ML estimates for known or invented materials (not calculations).

ML-r²SCAN with hybrid band edges run on Ge covered by a-Ta₀.₆Sn₀.₄O₂.₃ (remark: a learned potential made the glass; this method failed a lab check) finished: electron barrier = 1.3 eV